A fitted model's guesses for possibly hypothetical materials

In$_{0.1875}$Al$_{0.0625}$Ga$_{0.75}$As/AlAs interface (substrate: Hg$_{0.0625}$Zn$_{0.9375}$Se(001))
functional: ML-HSE06 with spin–orbit coupling
estimated first layer's gap: 1.12 eV